Machine-learning estimates, not calculations

Crystal  Method  Remark  Result
HoTe(100) (Fm3̄m) deposited on KLaTe₂(011̄2) (R3̄m)  surrogate r2SCAN+rVV10  this method failed a lab check: work of separation  interface separation energy 0.5 J m⁻²
VB(111)/CuZn(110) interface  surrogate r2SCAN+rVV10  this method has passed no lab check, and failed one on pairs that react  work of interfacial separation per unit area 3.4 J m⁻²
SrSnO₃(010) (Pnma) deposited on CoAl₂O₄(100) (Fd3̄m)  surrogate r2SCAN+rVV10  -  interface separation energy 2.5 J m⁻²
Ba₄Ta₂O₉(0001) (P6₃/m) deposited on HfO₂(111) (Fm3̄m)  surrogate r2SCAN+rVV10  -  interface separation energy 0.4 J m⁻²
LaSn₃(100) (Pm3̄m) deposited on SrSn(001) (Cmcm)  surrogate r2SCAN+rVV10  -  interface separation energy 1.2 J m⁻²
Si₂N₂O(100) (Cmc2₁) deposited on K₃P(0001) (P6₃/mmc)  surrogate r2SCAN+rVV10  -  interface separation energy 1.6 J m⁻²
Pa-3 PtP2(110) on Cmc21 BaMgF4(010)  surrogate r2SCAN+rVV10  -  interface separation energy 0.5 J m⁻²
Cmcm Pd3Te2(010) on P4/mmm CoPt(001)  surrogate r2SCAN+rVV10  -  interface separation energy 3 J m⁻²
P21/m TaSe3(10-1) on R-3m RbLuS2(0001)  surrogate r2SCAN+rVV10  this method failed a lab check: work of separation  interface separation energy 0.3 J m⁻²
O-terminated PtCoO₂(0001)/Cu(111) interface  surrogate r2SCAN+rVV10  this method has passed no lab check, and failed one on pairs that react  work of interfacial separation per unit area 3 J m⁻²
W(110) (Pm3̄n) deposited on InOF(101) (Fddd)  surrogate r2SCAN+rVV10  this method failed a lab check: work of separation  interface separation energy 2.6 J m⁻²
SrTiO₃(100) (Pm3̄m) deposited on ZnAl₂Se₄(100) (I4̄)  surrogate r2SCAN+rVV10  -  interface separation energy 0.4 J m⁻²
Immm CsS(010) on P-3m1 La2O3(0001)  surrogate r2SCAN+rVV10  -  interface separation energy 0.5 J m⁻²
Pmmn CuTe(001) on Im-3m Ir3Ge7(100)  surrogate r2SCAN+rVV10  -  interface separation energy 0.6 J m⁻²
I-42d AgGaS2(103) on Fm-3m K2Te(111)  surrogate r2SCAN+rVV10  -  interface separation energy 0.5 J m⁻²
Pt(100) (Fm3̄m) deposited on Pt₂Si(100) (I4/mmm)  surrogate r2SCAN+rVV10  -  interface separation energy 3.8 J m⁻²